Calculated results with some random noise added

At the approximate HSE06 level, La on the Hf sublattice with one Sc atom in place of a host Hf atom as its nearest neighbour in o-HfO2 (space group Pca21) (remark: the host may rearrange around La_Hf–Sc_Hf(0)) shows a E_B (neutral) of 1.26 eV.